Machine-learning estimates, not calculations

Cmcm Nb$_{2}$B$_{3}$ (010) on a P2$_{1}$/m MoTe$_{2}$ (001) substrate by ML-r2SCAN+rVV10 -> ideal work of separation 1.83 J/m^2
Pm$\bar{3}$m BaMoO$_{3}$ (110) on a Fd$\bar{3}$m Fe$_{3}$O$_{4}$ (110) substrate by ML-r2SCAN+rVV10 -> ideal work of separation 2.88 J/m^2
P2$_{1}$/c Pd$_{7}$Se$_{2}$ (001) on a Cmcm Ta$_{3}$N$_{5}$ (001) substrate by ML-r2SCAN+rVV10 (remark: this method failed a lab check: work of separation) -> ideal work of separation 1.95 J/m^2
Fd-3m CoCr2O4(100) on Pa-3 RuS2(100) by ML-r2SCAN+rVV10 -> ideal work of separation 1.57 J/m^2
I4/mcm Mo$_{2}$B (211) on a Pm$\bar{3}$m SrTiO$_{3}$ (100) substrate by ML-r2SCAN+rVV10 (remark: this method failed a lab check: work of separation) -> ideal work of separation 2.17 J/m^2
P-3m1 Sc2C(0001) on C2/m TaTe2(20-1) by ML-r2SCAN+rVV10 -> ideal work of separation 2.02 J/m^2
I$\bar{4}$ Zr$_{3}$Te (100) on a Pnma SrRuO$_{3}$ (010) substrate by ML-r2SCAN+rVV10 -> ideal work of separation 4.83 J/m^2
P2$_{1}$/m HfS$_{3}$ (001) on a Fm$\bar{3}$m RbBr (110) substrate by ML-r2SCAN+rVV10 -> ideal work of separation 0.26 J/m^2